Estimates, from a fitted model

Columns: ML-estimated band gap [electronvolts]; ML-estimated thermal conductivity [W m⁻¹ K⁻¹]; ML-estimated Young's modulus [GPa]; ML-estimated modulus of rigidity [GPa]; ML-estimated melting point [kelvin]
Cs₂VAgSe₄: 1.4 0.56 18.7 7.3 1000
Na₂GeSe₃: 2.4 1.0 25.8 10 830
Fe₀.₃₃Mn₀.₆₇S: 1.8 2.5 71 27 1500
Sb0.73AlAs0.27: 1.6 18 83 34 1400
AgAs₀.₈₃Ga₀.₁₇S₂: 2.0 0.38 35.0 14 790
Ca₂MgIrO₆: 1.0 4.2 172 68 1900
Nd₀.₂Tm₀.₈V₂BiO₈: 2.7 2.0 109 41 1500
Cs₂RePd₃Cl₁₂: 1.6 1.0 16.2 6.2 650
KBiSeS: 1.1 0.8 53 21 1100
MgGeAs₁.₈₅Sb₀.₁₅ (I4̄2d, No. 122): 1.4 5.5 69 27 1000
Li3Mg9AlSb3N5: 1.5 3.4 113 47 1400
MgGaGeN3: 3.7 17 236 90 1800
PSe₂: 2.3 2.8 23.3 9 660
In0.12Ga0.88Sb: 0.60 9 76 31 900
Ga₀.₈In₀.₂Sb: 0.54 8 74 30 890
AlAsTeO₇: 4.3 5.8 135 54 1200
Zn₀.₆Cd₀.₄WO₄ (P2/c, No. 13): 3.8 2.7 129 49 1500
In₂MgTe₄ (I4̄, No. 82): 1.6 1.3 34.0 13 1100
Cs₃Nb₂Cu₆Se₁₁N₃: 1.3 0.77 38.1 15 960
BaFeTeS: 0.65 1.4 53 21 1500
Sr₀.₆Ba₀.₄Te: 3.3 2.9 50.1 20 1900
O7Ru2Lu2: 0.69 3.6 229 90 2000
NaEr₀.₅Dy₀.₅S₂: 3.7 2.7 79 33 1900
Sn₃.₆Si₀.₄P₄Sc (P1, No. 1): 0.74 2.4 84 33 1100
Mg₀.₉₉Cd₀.₀₁Se: 4.6 4.1 99 41 1800
NaPrS₂: 3.3 2.5 68 27 1800
Se₀.₇O₀.₃: 2.3 1.9 24.1 10 510
Mg₂Os₀.₃Tb₀.₇S₆: 1.6 1.8 78 31 1300
SrMgGeSe4: 2.4 1.0 48.1 19 1200
BeZn₂.₉Cd₀.₁S₄: 4.0 4.9 100 38 1700
Na₀.₁₉K₀.₈₁Ag₂PS₄: 2.9 0.46 38.2 15 970
CrCl₂.₄Br₀.₆: 2.0 1.7 35.6 14 800